compound; space group; system; method; remark; result
Ta2SiGeTe12W4; I4; -; ML-r2SCAN+rVV10; -; shear modulus G 28.3 GPa
TlGdHgSe3; Cmcm; -; ML-r2SCAN+rVV10; -; shear modulus G 16.1 GPa
Ag16Br8PbSn7Te16; Cmc21; -; ML-r2SCAN+rVV10; -; me* 0.52 m₀
Ce6Ge3Mg23Ta; I-4; -; ML-r2SCAN meta-GGA; -; formation energy -0.14 eV atom⁻¹
C24H30Cd2N2O10; P-1; -; ML-r2SCAN+rVV10; -; shear modulus G 7.8 GPa
KNbO3/K0.5Ag0.5NbO3 interface (substrate: La0.5Bi0.5Al0.5Sc0.5O3(001)); -; -; an ML model of a dielectric-dependent hybrid with spin–orbit coupling; this method failed a lab check; valence band offset ΔEv (positive if lower in K0.5Ag0.5NbO3) -0.51 eV
non-crystalline NiFeNbB (atomic ratio Ni:Fe:Nb:B = 54:30:4:12); -; -; ML-r2SCAN meta-GGA; "a learned potential made the glass; the modulus is about 15% above a fully relaxed glass's"; Young's modulus E 139 GPa
SbGa on amorphous Al2O3; -; -; ML-r2SCAN meta-GGA; "a learned potential made the glass; this method failed a lab check"; eWF 4.12 eV
cubic SrF2(110)/cubic YPtSb(110); -; -; ML-r2SCAN+rVV10 with HSE06 band edges; -; valence band offset ΔEv (positive if lower in YPtSb) -6.86 eV
ZnO(0001)/Yb3Ge5 interface; -; -; ML-r2SCAN meta-GGA; -; interface energy per unit area -2.70 J m-2
Y4Ga3Sn; Pmm2; -; ML-r2SCAN meta-GGA; -; shear modulus G 47.8 GPa
AlNiPd4(201) surface; Cmmm; -; ML-r2SCAN meta-GGA; -; work function 4.80 eV
CaMgSe2; R-3m; substitutional F impurity at the Se site; an ML model of the study of a defect (r2SCAN+rVV10, against HSE06's band edges); further charges may be stable; defect formation energy for a midgap Fermi level, minimized over the allowed atomic chemical potentials 0.52 eV
non-crystalline CuWIrHf (atomic ratio Cu:W:Ir:Hf = 46:31:15:8); -; -; ML-r2SCAN meta-GGA; a learned potential made the glass; density (d) 14.97 g/cm³
amorphous Hf55La45 oxide; -; -; ML-r2SCAN+rVV10; a learned potential made the glass; formation energy per atom -3.77 eV atom⁻¹
Bi3CsK; Fmmm; -; ML-r2SCAN meta-GGA; -; shear modulus G 5.5 GPa
ordered Mg0.25Cd0.75Te; P-43m; Te-on-Cd antisite defect, at the allowed chemical potentials that minimize its formation energy; ML-r2SCAN+rVV10 with HSE06 band edges; further charges may be stable; defect formation energy with EF halfway between the VBM and CBM 1.64 eV
AgAsNa2; Pnma; -; ML-r2SCAN and r2SCAN+rVV10; -; electronic contribution to the dielectric constant 9.0
AcH3O3; P63/m; -; ML-HSE06 hybrid DFT; -; predicted band gap Eg 5.16 eV
AlAsP (50% P)/InGaAs (37.5% In) interface (substrate: AlAs0.0625P0.9375(001)); -; -; ML-HSE06 with spin–orbit coupling; this method failed a lab check; valence band offset ΔEv (positive if lower in In0.375Ga0.625As) -1.07 eV
orthorhombic Cr3C2(001) contact to cubic NaI(110); -; -; ML-r2SCAN+rVV10 with HSE06 band edges; this method failed a lab check; electron Schottky barrier 0.97 eV
GeNi2Sc; I4/mmm; -; ML-r2SCAN meta-GGA; -; shear modulus G 43.3 GPa
AuPt; R-3m; -; ML-r2SCAN meta-GGA; -; formation energy 0.01 eV atom⁻¹
AlSb(001)/ScCu2Ga interface; -; -; ML-r2SCAN with HSE06 band edges; this method failed a lab check; electron Schottky barrier 0.67 eV